formula  method  remark  predicted Tauc optical gap [eV]
melt-quenched amorphous 62.1SiO2-29.7Al2O3-8.3Y2O3 (mol%)  ML-r²SCAN with HSE06's shift  a learned potential made the glass; this method failed a lab check  6.42
amorphous In34S66  ML-r²SCAN with HSE06's shift  a learned potential made the glass; this method failed a lab check  1.88
melt-quenched amorphous Ge25P5In3Se67  ML-r²SCAN with HSE06's shift  a learned potential made the glass; this method failed a lab check  1.63
melt-quenched amorphous Nb0.76Al0.13Zr0.11O0.926N0.926  ML-r²SCAN with HSE06's shift  a learned potential made the glass; this method failed a lab check  2.95
amorphous Mg54Si34Y12 oxide  ML-r²SCAN with HSE06's shift  a learned potential made the glass; this method failed a lab check  5.74
melt-quenched amorphous 70HfO2-22ZrO2-8TiO2 (mol%)  ML-r²SCAN with HSE06's shift  a learned potential made the glass; this method failed a lab check  4.52
amorphous Ta55Ge31Sb14 oxide  ML-r²SCAN with HSE06's shift  a learned potential made the glass; this method failed a lab check  4.73
melt-quenched amorphous As43Ge11Te34S12  ML-r²SCAN with HSE06's shift  a learned potential made the glass; this method failed a lab check  0.81
amorphous Sn37In31Si32 oxide  ML-r²SCAN with HSE06's shift  a learned potential made the glass; this method failed a lab check  3.01
melt-quenched amorphous Si0.93Zr0.07O0.633N0.911  ML-r²SCAN with HSE06's shift  a learned potential made the glass; this method failed a lab check  3.86
amorphous Al73La19Si8 oxynitride with 30% N  ML-r²SCAN with HSE06's shift  a learned potential made the glass; this method failed a lab check  4.70
amorphous La44Hf28Ta25Zr3 oxide  ML-r²SCAN with HSE06's shift  a learned potential made the glass; this method failed a lab check  5.15
melt-quenched amorphous 66.4Al2O3-27.6TiO2-6La2O3 (mol%)  ML-r²SCAN with HSE06's shift  a learned potential made the glass; this method failed a lab check  4.48
melt-quenched amorphous As28Se49Te23  ML-r²SCAN with HSE06's shift  a learned potential made the glass; this method failed a lab check  1.11
melt-quenched amorphous 60.9SiO2-24.2La2O3-14.9GeO2 (mol%)  ML-r²SCAN with HSE06's shift  a learned potential made the glass; this method failed a lab check  6.22
melt-quenched amorphous 38GeO2-34PbO-16WO3-12ZrO2 (mol%)  ML-r²SCAN with HSE06's shift  a learned potential made the glass; this method failed a lab check  4.02